# Output of a DFT surrogate for materials that may not exist (not simulated directly)

NbCoPt6 [No. 12] was studied in ML-r²SCAN, where its bare conduction-electron plasma energy E_p equals 3.81 eV. Within ML-r²SCAN+U and HSE06, LiY11W12O48 [No. 155] is found to have an elastic stiffness constant C33 of 243 GPa. ScZrNi2Sn2 [No. 160] was studied in ML-r²SCAN+rVV10, where its reflectivity at 450 nm equals 47.8 %. Within ML-r²SCAN+rVV10, Ac4IrTe2Se [No. 10] is found to have an absorption cross section per unit volume of a small sphere in water from 700 to 1350 nm of 11.1 μm²/μm³. IrZn15 [No. 187] was studied in ML-r²SCAN, where its elastic stiffness constant C13 equals 78 GPa. Within ML-GGA-PBEsol, MoBaSi2 [P4/nmm] is found to have a magnetic moment of 0.000 Bohr magnetons per atom. Within ML-r²SCAN, Sc23As10PSe6 [P63/mmc] is found to have a shear wave velocity of 3.44 km s⁻¹. Within ML-r²SCAN, YbNi5P3 [No. 63] is found to have a volume dependence of the magnetic moment, ∂ln m/∂ln V of 2.35.